Surrogate-model predictions

With ML-r2SCAN+rVV10, we obtain for R32 Ni3S2(21-31) on C2/m TiO(001) an ideal work of separation of 2.3 J m⁻².

With ML-r2SCAN+rVV10, we obtain for R-3m KSmS2(0001) on Fm-3m Tl2PtCl6(111) an ideal work of separation of 0.4 J m⁻².

Calculations on tetragonal RuO2(101) grown on hexagonal BeO(0001)A with ML-r2SCAN+rVV10 (remark: this method failed a lab check: work of separation) yield an ideal work of separation of 2.8 J m⁻².

With ML-r2SCAN+rVV10, we obtain for tetragonal ZrSiS(001) grown on tetragonal AlInP2(001) [zincblende (100)] (remark: this method failed a lab check: work of separation) an ideal work of separation of 0.4 J m⁻².

With ML-r2SCAN+rVV10, we obtain for R-3m RbLaO2(10-14) on Cmc21 SrBi2Ta2O9(100) an ideal work of separation of 1.4 J m⁻².

With ML-r2SCAN+rVV10, we obtain for Fm-3m Au(111) on R-3m TlErS2(0001) (remark: this method failed a lab check: work of separation) an ideal work of separation of 0.6 J m⁻².

Calculations on Pnma HfSi(210) on Fd-3m YIr2(100) with ML-r2SCAN+rVV10 yield an ideal work of separation of 4.2 J m⁻².

With ML-r2SCAN+rVV10, we obtain for orthorhombic KNbO3(100) grown on cubic SrTiO3(100) an ideal work of separation of 1.1 J m⁻².

With ML-r2SCAN+rVV10, we obtain for Cmcm ScSi(111) on P4/nmm TaMoN(001) an ideal work of separation of 1.5 J m⁻².

With ML-r2SCAN+rVV10, we obtain for Pm-3m YbIn(110) on P6/mmm SrPd5(0001) an ideal work of separation of 3.6 J m⁻².

With ML-r2SCAN+rVV10, we obtain for cubic Ar(100) grown on orthorhombic CuSbS2(001) an ideal work of separation of 0.1 J m⁻².

With ML-r2SCAN+rVV10, we obtain for cubic LiZnN(110) grown on orthorhombic CaCl2(010) an ideal work of separation of 0.5 J m⁻².